## InxGa1−xAs (x = 0.0625)/ZnxCd1−xSe (x = 0.5) heterojunction on a (110) GaAs substrate
ML-HSE06 with spin–orbit coupling results
remark: this method failed a lab check
hole barrier from the first layer into the second: 0.8 eV